# Values estimated by a neural network for known or invented materials (not calculations)

[ML-r2SCAN+rVV10] Os (0001) on YAlO3 (010) (remark: this method failed a lab check): work of separation = 2.11 J/m²
[ML-r2SCAN+rVV10] CoAl (110) on NbN (110) (remark: this method failed a lab check): work of separation = 3.35 J/m²
[ML-r2SCAN+rVV10] Co(0001) on Hf-ended SrHfO3(010) (orthorhombic perovskite structure) (remark: this method failed a lab check): work of separation = 1.47 J/m²
[ML-r2SCAN+rVV10] Cu3Au (111) on LaScO3 (010) (remark: this method failed a lab check): work of separation = 1.23 J/m²
[ML-r2SCAN+rVV10] Co (0001) on WSi-terminated W5Si3 (110) (remark: this method failed a lab check): work of separation = 4.61 J/m²
[ML-r2SCAN+rVV10] In(101) on ZrSi(210) (FeB structure) (remark: this method failed a lab check): work of separation = 1.63 J/m²
[ML-r2SCAN+rVV10] Pd (111) on B-terminated VB2 (0001) (remark: this method failed a lab check): work of separation = 3.99 J/m²
[ML-r2SCAN+rVV10] Co (0001) on CoSi2 (110) (remark: this method failed a lab check): work of separation = 4.19 J/m²